Output of a DFT surrogate.

Ba2LaAl3 (space group #12)
functional: ML-r2SCAN+rVV10
maximum ρλ over the transport axes: 88 ×10⁻¹⁶ Ω m²

Sn3CuAu2 (space group #74)
functional: ML-r2SCAN
maximum ρλ over the transport axes: 13 ×10⁻¹⁶ Ω m²